Estimated by a model fitted to DFT

4H-SiC [P63mc], germanium on the silicon site beside aluminum substituting for carbon | estimated HSE06 | binding energy for Al_C(+1) + Ge_Si(0) → Al_C–Ge_Si(+1): 0.21 eV
monoclinic hafnium dioxide [P21/c], complex formed by the vanadium interstitial and a lithium atom occupying a hafnium lattice site | ML-predicted HSE06 (remark: shallow levels aren't counted) | triple acceptor level (3-/2-) above Ev: 4.99 eV
α-Al2O3, Ti_Al-W_Al complex | ML-HSE06 (remark: shallow levels aren't counted) | +2/+1 level below the conduction band minimum: 4.56 eV